Surrogate-model predictions

| Crystal | Method | Remark | Work of separation [J/m²] |
|---|---|---|---|
| In(101)/monoclinic HfO$_{2}$(10-1) stack | estimated r²SCAN+rVV10 | this method failed a lab check: work of separation | 0.64 |
| rhombohedral LaAlO3(01-12)/tetragonal Cu2ZnGeS4(001) | estimated r²SCAN+rVV10 | - | 1.23 |
| TaTe$_{4}$(110)/LaGaO$_{3}$(001) stack | estimated r²SCAN+rVV10 | this method failed a lab check: work of separation | 0.34 |
| RhTe(10-11)/Mo$_{3}$Al$_{2}$C(110) stack | estimated r²SCAN+rVV10 | - | 3.29 |
| TiH$_{2}$(101)/NaHoS$_{2}$(10-14) stack | estimated r²SCAN+rVV10 | this method failed a lab check: work of separation | 0.74 |
| Pnma CoB(110) on I4/mmm Ba2ZrO4(001) | estimated r²SCAN+rVV10 | this method failed a lab check: work of separation | 1.11 |
| LaYO$_{3}$(100)/orthorhombic SrZrO$_{3}$(001) stack | estimated r²SCAN+rVV10 | - | 2.71 |
| Fe$_{2}$B(001)/ferroelectric orthorhombic ZrO$_{2}$(100) stack | estimated r²SCAN+rVV10 | this method failed a lab check: work of separation | 2.18 |
| Nb$_{5}$Te$_{4}$(100)/Sr$_{2}$SnS$_{4}$(010) stack | estimated r²SCAN+rVV10 | this method failed a lab check: work of separation | 0.67 |
| MoC(11-20)/Pd$_{2}$Ge(11-21) stack | estimated r²SCAN+rVV10 | - | 3.25 |
| Pm-3m ScPt(110) on P-62m Pt2Ge(10-11) | estimated r²SCAN+rVV10 | - | 3.2 |
| ZrPtGe(101)/Ag$_{2}$SO$_{4}$(001) stack | estimated r²SCAN+rVV10 | this method failed a lab check: work of separation | 2.19 |
| RbF(100)/SnTe(100) stack | estimated r²SCAN+rVV10 | - | 0.25 |
| Rh(111) on Nb-ended Nb2AlC(0001) (211 MAX structure) | estimated r²SCAN+rVV10 | this method has passed no lab check, and failed one on pairs that react | 6.07 |
| Pm-3n Nb3Sn(110) on Cmc21 Si2N2O(110) | estimated r²SCAN+rVV10 | this method failed a lab check: work of separation | 2.73 |
| GaSb(110)/Mg$_{3}$NF$_{3}$(100) stack | estimated r²SCAN+rVV10 | - | 0.39 |
| LaScO$_{3}$(001)/Pb(111) interface | estimated r²SCAN+rVV10 | this method failed a lab check: a work of adhesion's change between two substrates | 0.59 |
| Fd-3m ScNi2(100) on Fm-3m CaO(100) | estimated r²SCAN+rVV10 | this method failed a lab check: work of separation | 1.99 |
| WC(10-10)/Mo$_{2}$GaC(10-12) stack | estimated r²SCAN+rVV10 | - | 3.95 |
| TmMg(100)/CuAu(110) stack | estimated r²SCAN+rVV10 | - | 3.28 |
| IrO$_{2}$(101)/Sr(10-10) stack | estimated r²SCAN+rVV10 | - | 3.35 |
| ZnIn$_{2}$Te$_{4}$(100)/cubic GeTe(110) stack | estimated r²SCAN+rVV10 | - | 0.32 |
| BiGaO$_{3}$(100)/PbBr$_{2}$(001) stack | estimated r²SCAN+rVV10 | - | 0.37 |
| RuB$_{2}$(110)/Bi$_{2}$TeO$_{5}$(100) stack | estimated r²SCAN+rVV10 | this method failed a lab check: work of separation | 1.35 |
| Ni$_{3}$Ge(100)/perovskite CaSnO$_{3}$(010) stack | estimated r²SCAN+rVV10 | this method failed a lab check: work of separation | 2.55 |
| YPt$_{3}$(111)/TaO$_{2}$(101) stack | estimated r²SCAN+rVV10 | - | 2.95 |
| P-3m1 BaMg2P2(10-11) on I4/mmm Bi2O2Se(112) | estimated r²SCAN+rVV10 | - | 0.88 |
| R-3m Ti5Al2C3(0001) on Pm-3m Sc3InN(111) | estimated r²SCAN+rVV10 | - | 4.04 |
| Pd(110)/BiCuS$_{2}$(001) stack | estimated r²SCAN+rVV10 | this method failed a lab check: work of separation | 1.98 |
| NaAlF$_{4}$(010)/c-BN(100) stack | estimated r²SCAN+rVV10 | - | 0.6 |
| Zr(10-11)/KSnAs(10-10) stack | estimated r²SCAN+rVV10 | this method failed a lab check: work of separation | 2.13 |
| Cmc21 WP2(111) on P63/mmc ZrNi3(0001) | estimated r²SCAN+rVV10 | - | 3.81 |